# Learned estimates of DFT results for possibly hypothetical materials

* tetragonal HfNi₆Sn (P4/mmm): ML-r2SCAN meta-GGA single-crystal elastic constant C66 112.0 GPa
* Zr-P metallic glass (27 at.% P, balance Zr): ML-r2SCAN meta-GGA (remark: a learned potential made the glass) average CN 11.7
* triclinic CdNi₇Se₁₀S (P-1), at a temperature of 300 K: ML-r2SCAN meta-GGA lattice thermal conductivity at a crystallite size of 100 nm 1.57 W m-1 K-1
* CaTl4Sn2IrS12 (C2/m): ML-r2SCAN+rVV10 vibrational Helmholtz energy A_vib at 1000 K -411 meV atom⁻¹
* Ba8PdPtSi2 (P2/m): ML-r2SCAN meta-GGA minimum plasma energy ħω_p 1.08 eV
* orthorhombic Ga₃GeSbAs₂ (Pmn2₁), Bi_As center, at the defect's most favorable μ limit: ML-r2SCAN with HSE06 band edges (remark: further charges may be stable) E_form at the VBM (q = 0) 0.12 eV
* monoclinic SrCo(PO₄)₂ (C2/m): ML-r2SCAN+U cv at 298 K 0.591 J g⁻¹ K⁻¹
* monoclinic SrIn₃Ge₂Au₃ (Pc): ML-r2SCAN meta-GGA visible transmittance T_vis at a film thickness of 10 nm 17.9 %
* tetragonal RbBH₄ (P4₂/nmc): ML-r2SCAN meta-GGA bandgap (r2SCAN, SOC not included) 6.55 eV
* monoclinic LaY₃Rh₄ (Pm): ML-r2SCAN meta-GGA spectral width of the hyperbolic regime 0.000 eV
* cubic SrSe (F-43m): ML-r2SCAN and r2SCAN+rVV10 sub-bandgap reflectance 0.097
* tetragonal NaAl₂In₂HgF₁₅ (P4₂nm): ML-r2SCAN+SOC SOC-induced conduction-band spin splitting 0.0 meV
* orthorhombic Ti₃Mn₄Ge₄ (Immm): ML-r2SCAN meta-GGA bulk resistivity × electron mean free path 28.4 ×10⁻¹⁶ Ω m²
* monoclinic CaSc₅ (Cm): ML-r2SCAN meta-GGA single-crystal elastic constant C33 88 GPa
* monoclinic FeAl₈(AsS₄)₉ (C2): ML-r2SCAN+U magnetic energy difference ΔE = E_other − EFM (lowest-energy other order) -1 meV per magnetic atom
* tetragonal Fe₃HfCu₂ (P4mm): ML-r2SCAN meta-GGA spin polarization ratio at the Fermi energy (absolute value) 26.0 %
* monoclinic BaTa₂O₃(PO₄)₂ (C2/c): ML-r2SCAN meta-GGA estimated dE_g/d ln V -2.64 eV
* orthorhombic Sr₆Ho₅Al₃Bi₆P₃ (Cmc2₁): ML-r2SCAN+rVV10 cell volume per atom 29.6 A^3/atom
* monoclinic MnCd₂In₄Pb₂ (C2/m): ML-r2SCAN meta-GGA maximum Drude plasma frequency 5.03 eV
* tetragonal NdO₂ (I4₁/amd): ML-r2SCAN meta-GGA E_coh (SOC) 6.36 eV per atom
* CrCoNi6 (Amm2): ML-r2SCAN meta-GGA lowest plasmon energy 10.4 eV
* tetragonal ordered Mg₂.₅Zn₀.₅In₄ (I-4): ML-r2SCAN meta-GGA reflectivity at 650 nm 83.5 %
* tetragonal Sc₂MnFe₃Si₄ (I4/mmm): ML-r2SCAN meta-GGA spin polarization ratio at the Fermi energy (absolute value) 7.0 %
* orthorhombic K₂MgCl₄ (Pnma): ML-r2SCAN+rVV10 shifted to the HSE06 gap long-wavelength birefringence 0.0097